# Properties predicted by machine learning

ML-r2SCAN+rVV10 gives the (010) surface of ScInHfS5 (space group No. 9) an ionization potential of 6.51 eV.
ML-r²SCAN predicts that the (105) surface of Ra2CaTi2O7 (space group No. 139) has an ionization potential of 4.76 eV.
ML-r2SCAN+U gives the (101) surface of Ca2GeO4 (space group I4/mmm) an ionization potential of 5.27 eV.
ML-r²SCAN predicts that the (100) surface of Hf2SiO6 (space group No. 9) has an ionization potential of 7.59 eV.
ML-r²SCAN predicts that the (010) surface of RbNbO2F2 (space group No. 40) has an ionization potential of 4.66 eV.
ML-r²SCAN gives the (001) surface of CaAg2SnS4 (space group P-42m) an ionization potential of 5.75 eV.
ML-r2SCAN+rVV10 gives the (010) surface of Rb3GeTe3 (space group No. 15) an ionization potential of 3.41 eV.
ML-r2SCAN+rVV10 predicts that the (001) surface of Na7O2(PO4) (space group P21) has an ionization potential of 2.85 eV.
ML-r²SCAN gives the (11-1) surface of Fr3BSe3 (space group C2/c) an ionization potential of 3.56 eV.
ML-r²SCAN gives the (010) surface of NaCuUS3 (space group No. 63) an ionization potential of 3.05 eV.
ML-r²SCAN predicts that the (101) surface of BeCdGe2P4 (space group I-42m) has an ionization potential of 5.21 eV.
ML-r2SCAN+rVV10 gives the (100) surface of KAgMoS4 (space group No. 3) an ionization potential of 5.84 eV.
ML-r2SCAN+rVV10 gives the (11-20) surface of Ni3H2O2 (space group No. 166) an ionization potential of 4.88 eV.
ML-r2SCAN+rVV10 gives the (01-12) surface of Ca3TeO6 (space group R-3) an ionization potential of 4.87 eV.
ML-r²SCAN gives the (100) surface of MnHgSi2P4 (space group No. 82) an ionization potential of 5.29 eV.
ML-r2SCAN+rVV10 predicts that the (10-12) surface of Ca2SeS (space group No. 194) has an ionization potential of 4.30 eV.
ML-r2SCAN+rVV10 predicts that the (101) surface of bismuth phosphate (space group No. 88) has an ionization potential of 6.36 eV.
ML-r²SCAN gives the (2-1-12) surface of Pt2TiO6 (space group No. 162) an ionization potential of 6.30 eV.
ML-r2SCAN+rVV10 gives the (20-1) surface of Al2TeSe4 (space group No. 12) an ionization potential of 5.32 eV.
ML-r2SCAN+rVV10 gives the (113) surface of CsGeBi (space group P-1) an ionization potential of 3.02 eV.
ML-r2SCAN+rVV10 gives the (110) surface of Cs8MoAs14Se4 (space group C2) an ionization potential of 3.35 eV.
ML-r2SCAN+rVV10 predicts that the (01-11) surface of SrAs2O6N2H6 (space group P-3) has an ionization potential of 6.82 eV.
ML-r2SCAN+U predicts that the (100) surface of Ba8Mn8O21 (space group Pm) has an ionization potential of 3.48 eV.
ML-r²SCAN gives the (110) surface of BaPtBr2F2 (space group No. 99) an ionization potential of 5.73 eV.
ML-r²SCAN predicts that the (001) surface of K2Tl2Te5 (space group Cmcm) has an ionization potential of 4.45 eV.
ML-r²SCAN predicts that the (001) surface of silver indium tungstate (space group No. 15) has an ionization potential of 6.57 eV.
ML-r²SCAN predicts that the (001) surface of Sr2O(SO4) (space group No. 12) has an ionization potential of 5.72 eV.
ML-r2SCAN+rVV10 predicts that the (102) surface of ZnAl2SnP4 (space group No. 121) has an ionization potential of 5.65 eV.
ML-r²SCAN gives the (2-11) surface of Cu2NiTi3(PO4)6 (space group No. 1) an ionization potential of 7.14 eV.
ML-r²SCAN predicts that the (10-1) surface of Li2Pb3Br8 (space group No. 12) has an ionization potential of 6.83 eV.
ML-r²SCAN predicts that the (110) surface of aluminum monoselenide (space group No. 58) has an ionization potential of 5.74 eV.
ML-r²SCAN gives the (001) surface of K2ZnGeSe4 (space group Pc) an ionization potential of 4.96 eV.